Neural-network predictions for materials that may not exist (not simulated directly)

formula; space group; functional; remark; estimated electronic band gap [eV]
cubic KBa₃GeSe₃; I-43m; ML-r2SCAN meta-GGA; -; 1.60
monoclinic SnLa₂Fe₃O₉ (tin lanthanum iron oxide); P2₁/c; ML-r2SCAN+U; -; 0.73
tetragonal InZrN (indium zirconium nitride); P-4m2; ML-r2SCAN meta-GGA; -; 0.00
tetragonal Ho₂Ti₃V₄Ga₄Mo₂; P4/mmm; ML-r2SCAN meta-GGA; 4f levels left out; 0.00
triclinic C₁₅H₁₃Br₂ClS₂O₃; P-1; ML-r2SCAN+rVV10; -; 2.96
monoclinic La-Al compound La₄Al; C2/m; ML-r2SCAN meta-GGA; -; 0.00
hexagonal Ca-Pb-Ga compound Ca₁₀Pb₃Ga₃; P-62m; ML-r2SCAN+rVV10; -; 0.00
MgZrMnZn; Cmcm; ML-r2SCAN meta-GGA; -; 0.00